Output of a DFT surrogate for materials that may not exist (not calculations):

## monoclinic Sr2Ru2Ga3 (C2/m)
ML-r2SCAN results
remark: probably metallic, and in good metals electrons carry most of the heat
minimum lattice thermal conductivity: 0.631 W m-1 K-1

## Ni2Si on O-terminated diamond(001)
ML-r²SCAN with HSE06 band edges results
remark: this method failed a lab check
p-type Schottky barrier: 2.13 eV